NaLiHfO₃ (space group No. 15) by ML-r²SCAN -> conduction-band effective mass 0.79 mₑ
ScSi2Cl11 (space group R-3) by ML-r²SCAN+rVV10 -> conduction-band effective mass 12.8 mₑ
Ge₇H₁₂AgNO₃Cr (space group No. 5) by ML-r²SCAN+rVV10 -> conduction-band effective mass 2.06 mₑ
CdMnInCl5 (space group C2/c) by ML-r²SCAN+U+rVV10 -> conduction-band effective mass 1.05 mₑ
CaLa4Ti4O15 (space group P-3c1) by ML-HSE06 with spin-orbit coupling where it matters, over all directions -> conduction-band effective mass 2.00 mₑ
ZnTi(MgO₃)₂ (space group No. 148) by ML-HSE06 with spin-orbit coupling where it matters, over all directions -> conduction-band effective mass 1.98 mₑ
CsRbMo₃O₁₀ (space group No. 2) by ML-r²SCAN -> conduction-band effective mass 15.6 mₑ
Fe₂CuGe₂TeO₁₁ (space group No. 15) by ML-r²SCAN -> conduction-band effective mass 15.9 mₑ
CsAgHgF4 (space group P21/m) by ML-r²SCAN -> conduction-band effective mass 0.63 mₑ
Ba₂CdNpO₆ (space group No. 225) by ML-r²SCAN -> conduction-band effective mass 14.9 mₑ
HgMnGa₄Se₈ (space group No. 166) by ML-r²SCAN+rVV10 -> conduction-band effective mass 0.142 mₑ
C10H22N4O10 (space group C2) by ML-r²SCAN+rVV10 -> conduction-band effective mass 9.9 mₑ
ScHI₂ (space group No. 85) by ML-r²SCAN+rVV10 -> conduction-band effective mass 1.81 mₑ
Yb₂Mn₂O₇ (space group No. 227) by ML-r²SCAN -> conduction-band effective mass 6.0 mₑ
BaAg2SnTeS3 (space group P1) by ML-r²SCAN+rVV10 -> conduction-band effective mass 0.34 mₑ
Rb₃Y₅Tm₂O₁₄ (space group No. 62) by ML-r²SCAN -> conduction-band effective mass 2.8 mₑ
Be₂CdSn₃As₃P₃ (space group No. 1) by ML-r²SCAN -> conduction-band effective mass 0.28 mₑ
Zn4Te3S (space group R3m) by ML-r²SCAN -> conduction-band effective mass 0.160 mₑ
In2Ga3P3S3 (space group Pmm2) by ML-r²SCAN -> conduction-band effective mass 0.191 mₑ
C₁₆H₁₃NO (space group No. 2) by ML-r²SCAN+rVV10 -> conduction-band effective mass 5.8 mₑ
Cs6W3Se6S2O4 (space group Pmmn) by ML-r²SCAN -> conduction-band effective mass 3.0 mₑ
CaYGaGeO₆ (space group No. 4) by ML-r²SCAN+rVV10 -> conduction-band effective mass 0.44 mₑ
FrKPtF₆ (space group No. 149) by ML-r²SCAN -> conduction-band effective mass 12.3 mₑ
Ba₅Zn₈SO₁₆ (space group No. 148) by ML-r²SCAN -> conduction-band effective mass 0.43 mₑ
CoAl31O48 (space group R3) by ML-r²SCAN -> conduction-band effective mass 26.6 mₑ
KMgRhH6 (space group P312) by ML-r²SCAN+rVV10 -> conduction-band effective mass 0.84 mₑ
LuInO₃ (space group No. 15) by ML-r²SCAN -> conduction-band effective mass 0.37 mₑ
Pb₃SeO₆ (space group No. 12) by ML-r²SCAN, over all directions -> conduction-band effective mass 0.56 mₑ
Cu₇PS₆ (space group No. 198) by ML-r²SCAN -> conduction-band effective mass 0.63 mₑ
BiSnF5 (space group Cm) by ML-r²SCAN -> conduction-band effective mass 0.96 mₑ
Ti₂Pd₂InSb (space group No. 122) by ML-r²SCAN -> conduction-band effective mass 1.10 mₑ
Fr2KInSb2 (space group Ibam) by ML-r²SCAN+rVV10 -> conduction-band effective mass 0.28 mₑ